Estimates for ideal, clean interfaces

formula; functional; remark; result
RbBr(100)/FeF₂(110); ML-estimated r2SCAN+rVV10; -; work of interfacial separation 0.4 J m⁻²
LiPb(112̄0)/InNbO₄(010); ML-estimated r2SCAN+rVV10; this method failed a lab check: work of separation; work of interfacial separation 1.2 J m⁻²
CoSn₂(100)/TmNiSb(110); ML-estimated r2SCAN+rVV10; this method failed a lab check: work of separation; work of interfacial separation 1.65 J m⁻²
NiAl(110) coating on Li₃PO₄(010); ML-estimated r2SCAN+rVV10; this method failed a lab check: a work of adhesion's change between two substrates; work of separation (WoS) 0.58 J m⁻²
Nb₂C(100)/Ta₂Ni(101); ML-estimated r2SCAN+rVV10; -; work of interfacial separation 5.26 J m⁻²
Nb₃Si₂(110)/Bi₂S₃(100); ML-estimated r2SCAN+rVV10; this method failed a lab check: work of separation; work of interfacial separation 2.41 J m⁻²
ScPd₃(110)/YGe₃(021); ML-estimated r2SCAN+rVV10; -; work of interfacial separation 3.05 J m⁻²
rhombohedral GeTe(112̄0)/RbLaS₂(101̄4); ML-estimated r2SCAN+rVV10; -; work of interfacial separation 0.46 J m⁻²
Im-3m Ta(110) on P4/mcc TaTe4(110); ML-estimated r2SCAN+rVV10; -; work of interfacial separation 2.43 J m⁻²
P-6m2 NbN(10-11) on R-3m RbHoS2(0001); ML-estimated r2SCAN+rVV10; this method failed a lab check: work of separation; work of interfacial separation 0.34 J m⁻²
CuZn(110) coating on Al-ended Ti₃AlC₂(0001); ML-estimated r2SCAN+rVV10; this method has passed no lab check, and failed one on pairs that react; work of separation (WoS) 2.63 J m⁻²
HoTl(100)/TbZn(100); ML-estimated r2SCAN+rVV10; -; work of interfacial separation 2.8 J m⁻²
Pt₃Te₄(0001)/CoAl(110); ML-estimated r2SCAN+rVV10; -; work of interfacial separation 1.47 J m⁻²
Ti(0001) on SnO2(101) (rutile structure); ML-estimated r2SCAN+rVV10; this method failed a lab check: a work of adhesion's change between two substrates; work of separation (WoS) 7.14 J m⁻²
Fm-3m Co2MnAl(110) on Cc Cu2GeSe3(010); ML-estimated r2SCAN+rVV10; this method failed a lab check: work of separation; work of interfacial separation 2.07 J m⁻²
Pnma LaLuO3(001) on Imma SiB3(010); ML-estimated r2SCAN+rVV10; -; work of interfacial separation 1.69 J m⁻²